Crystal  Functional  Remark  Valence band step from the second layer to the first layer [eV]
Al0.25Ga0.75As/Al0.375Ga0.625P on GaAs0.3125P0.6875(001)  ML-HSE06+SOC  this method failed a lab check  0.70
AlAs0.6875Sb0.3125/AlP0.4375Sb0.5625 on InP(110)  ML-HSE06+SOC  this method failed a lab check  -0.05
AlSb0.25As0.75/InSb interface, pseudomorphic on In0.55Ga0.45As(001)  ML-HSE06+SOC  this method failed a lab check  -1.31
Al0.5In0.5As/Ga0.5Al0.5P interface, pseudomorphic on GaAs0.25P0.75(001)  ML-HSE06+SOC  this method failed a lab check  0.82
Al0.6875Ga0.3125As0.6875P0.3125/Ge interface, pseudomorphic on InP(001)  ML-HSE06+SOC  this method failed a lab check  -0.97
In0.25Al0.75P/In0.4375Al0.5625P0.625Sb0.375 on InP(001)  ML-HSE06+SOC  this method failed a lab check  -0.57
Mg0.3125Zn0.6875O/In0.1875Al0.8125N on ZnO(10−10)  ML-HSE06+SOC  this method failed a lab check  0.07
In0.3125Al0.6875As0.375Sb0.625/AlAs0.375Sb0.625 on InAs(001)  ML-HSE06+SOC  this method failed a lab check  0.11
Ga0.8125Al0.1875Sb/In0.625Ga0.375As0.75Sb0.25 interface, pseudomorphic on GaSb(001)  ML-HSE06+SOC  this method failed a lab check  0.24
ZnTe/Hg0.3125Zn0.375Cd0.3125Te interface, pseudomorphic on GaSb(001)  ML-HSE06+SOC  this method failed a lab check  -0.29
InP/In0.625Ga0.375As0.5Sb0.5 on GaSb(110)  ML-HSE06+SOC  this method failed a lab check  -0.65
Ge0.5Si0.5/Si0.28125Ge0.59375Sn0.125 interface, pseudomorphic on Si(110)  ML-HSE06+SOC  this method failed a lab check  -0.54